Estimated by a model fitted to DFT

- wurtzite GaN, Hf on Ga's site next to a vacancy of Ga: estimated HSE06 binding energy (positive if they attract) (between neutral defects) 2.82 eV
- α-Al2O3, Lu_Al substitution next to a chlorine interstitial: ML-estimated HSE06 binding energy (positive if they attract) (Fermi level at mid-gap) 0.52 eV
- ferroelectric orthorhombic HfO2, Cu_i-F_i complex: ML-estimated HSE06 binding energy of the -4 complex 0.22 eV
- bulk 2H-MoS2, Ba at a site normally held by Mo directly beside one Fe atom in place of a host Mo atom: estimated HSE06 binding energy (positive if they attract) (Ba_Mo(-1) + Fe_Mo(0) → Ba_Mo–Fe_Mo(-1)) 0.28 eV
- diamond cubic Si, complex of a single Pt atom replacing Si and Fe at an interstitial site at nearest-neighbour separation: ML-predicted HSE06 binding energy associated with Pt_Si(-1) + Fe_i(0) → Pt_Si–Fe_i(-1) 0.91 eV